{"compound": "InAs (001) contacted by NbN", "method": "ML-r2SCAN", "interface energy [J m-2]": 0.54}
{"compound": "GaAs (001) contacted by CaGe", "method": "ML-r2SCAN", "interface energy [J m-2]": -0.34}
{"compound": "ZnTe (110) contacted by Gd", "method": "ML-r2SCAN", "interface energy [J m-2]": -2.42}
{"compound": "ZnO (000-1) contacted by Yb3Ge5", "method": "ML-r2SCAN", "interface energy [J m-2]": -2.47}
{"compound": "Ga2AsSb (110) contacted by YIn3", "method": "ML-r2SCAN", "interface energy [J m-2]": 0.29}
{"compound": "AlGaN2 (0001) contacted by Mo3Si", "method": "ML-r2SCAN", "interface energy [J m-2]": 1.84}
{"compound": "c-BN (110) contacted by YPt3", "method": "ML-r2SCAN", "interface energy [J m-2]": 3.40}
{"compound": "ZnO (000-1) contacted by YSe", "method": "ML-r2SCAN", "interface energy [J m-2]": -3.29}
{"compound": "6H-SiC (0001) contacted by PtSn2", "method": "ML-r2SCAN", "interface energy [J m-2]": 1.47}
{"compound": "H-terminated diamond (001) contacted by Ta3B4", "method": "ML-r2SCAN", "interface energy [J m-2]": 3.11}
{"compound": "AlN (0001) contacted by YRh5", "method": "ML-r2SCAN", "interface energy [J m-2]": 1.05}
{"compound": "HfAl3 on GaN(10-10)", "method": "ML-r2SCAN", "interface energy [J m-2]": 0.60}
{"compound": "GaN (10-10) contacted by Pd5In3", "method": "ML-r2SCAN", "interface energy [J m-2]": 1.63}
{"compound": "H-terminated diamond (001) contacted by CuSe2", "method": "ML-r2SCAN", "interface energy [J m-2]": 0.59}
{"compound": "Zr2Co on ZnO(0001)", "method": "ML-r2SCAN", "interface energy [J m-2]": -5.50}
{"compound": "InGaP2 (001) contacted by YGa", "method": "ML-r2SCAN", "interface energy [J m-2]": -0.90}